Estimates, from a fitted model

For each compound: ML-estimated polycrystalline bulk modulus [GPa]; ML-estimated Debye temperature [K]; ML-estimated heat of formation [eV/atom]; ML-estimated linear thermal expansion coefficient [10⁻⁶ K⁻¹]; ML-estimated volume per atom [Å³]
HoSe4As: 40 203 -0.89 13.0 25.7
Sc0.99Y0.01: 56 346 -0.14 10.2 25.1
Os3.91Fe0.09Ge3: 240 289 -0.02 8.7 14.67
aluminum monosulfide [Fm-3m]: 71 400 -1.04 16.6 17.49
Ti0.75Ce0.25 [P63/mmc]: 74 263 -0.02 9.2 20.8
Si4C: 130 754 0.01 3.2 15.41
Cs2Ru0.06Os0.94I6: 11 90.9 -0.82 35.5 41.4
Mn2LiSbH2S7: 28 249 -0.60 15.5 19.81
Ga3Cr: 90 375 -0.12 14.4 15.77
nickel hexachlorostannate: 17 209 -1.09 26.6 24.2
SbCoMo: 160 330 -0.11 10.0 16.68
CoH2MoSe5: 22 182 -0.30 17.7 20.4
LiC3: 59 570 0.05 23.4 10.05
Ga10Ta2Ce: 100 313 -0.34 13.3 17.59
PrBe13: 110 890 -0.15 8.4 9.96
Pb2NiCsCl7: 21 154 -1.42 27.2 27.8
Pb3Hg4C3O13: 53 189 -1.13 19.5 14.69
ZnCa2Sb2: 43 255 -0.86 15.5 28.0
Cu0.6Mg0.987Fe0.01Mn0.002C2O6.401: 65 499 -1.76 12.6 10.73
F2 [P63/mmc]: 3.9 156 -0.22 43.2 15.11
Ge40Ca21: 55 324 -0.49 15.4 23.4
germanium diphosphide: 42 346 -0.11 13.3 18.50
Zn3N: 90 321 0.02 17.7 13.75
Ir2SnCa2: 90 230 -0.58 11.2 22.3